crystal; symmetry; system; theory; result
Ca3SeS2; P-3m1; (0001)-oriented surface; an ML model of the study of adsorption in HSE06 (starting from r2SCAN+rVV10's structures); CO adsorption energy (HSE06) -0.47 eV
intermetallic Ti2Pt3Ag; P4_332; (111)-oriented surface; ML-RPBE; sulfur adsorption energy calculated with the RPBE functional -1.98 eV
Co2PTe2; P6_3/mmc; (0001)-oriented surface; ML-RPBE; chlorine adsorption energy calculated with the RPBE functional 0.85 eV
Ni7Si2P5; Pbcn; (111) surface; an ML model of the study of adsorption in HSE06+D4 (starting from r2SCAN+rVV10's structures); HSE06+D4 adsorption energy of oxygen -0.42 eV
Ho3Cu3SiSn2; P4mm; (001) surface; ML-r2SCAN; H adsorption energy (r2SCAN) -0.16 eV
HfO3; P21/m; (001) surface; an ML model of the study of adsorption in HSE06 (starting from r2SCAN's structures); HSE06 ΔE_ads(Cl) 1.62 eV
Co11Nb3Nd3B4C2; I-4; (110)-oriented surface; an ML model of the study of adsorption in HSE06 (starting from r2SCAN's structures); HSE06 ΔE_ads(H) -1.07 eV
BRhAl; Pnma; (101) surface; ML-RPBE; oxygen adsorption energy calculated with the RPBE functional -1.12 eV
Cu3Au4Ga2; C2/m; (20-1) surface; ML-RPBE; nitrogen adsorption energy calculated with the RPBE functional 1.63 eV
ZrTaN2; P4/mmm; (110) surface; an ML model of the study of adsorption in HSE06+D4 (starting from r2SCAN's structures); OH adsorption energy (HSE06+D4) -1.77 eV
ordered LaRh2As0.5P1.5; P-4m2; (114)-oriented surface; an ML model of the study of adsorption in HSE06+D4 (starting from r2SCAN's structures); NH3 adsorption energy (HSE06+D4) -1.12 eV
magnesium gallate; Fd-3m; (100)-oriented surface; an ML model of the study of adsorption in HSE06 (starting from r2SCAN's structures); HSE06 ΔE_ads(F) 1.38 eV